Estimates, from a fitted model

For each compound: ML-estimated lattice constant a [Å]; ML-estimated Debye temperature [K]
Sr3TbRu2O9 [P63/mmc]: 5.808 402
MgN2O6 [Pa-3]: 7.25 362
HoO4Sb [Fm-3m]: 6.80 430
Cu2Ga2La [P4/nmm]: 4.253 279
PrRh2Sb2 [P4/nmm]: 4.471 245
Zn0.6Co2Ni0.4O4 [Fd-3m]: 8.75 517
CsGe8Ni7 [P63mc]: 7.54 304
F9Ni2RbZn2 [R-3m]: 6.007 382
Ba0.99Ge0.01S [Fm-3m]: 6.88 241
B3Co2 [P63/mmc]: 3.180 787
Al2EuRh2 [I4/mmm]: 4.561 273
Ca3CoIrO6 [R-3c]: 9.55 375
DyOPrS2 [P4/nmm]: 4.647 298
IrLiSb4 [I4/mcm]: 7.43 257
Co3Sn0.13In1.87S2 [R-3m]: 5.733 345
BaTe9.22Hg3.78 [Fm-3c]: 10.22 140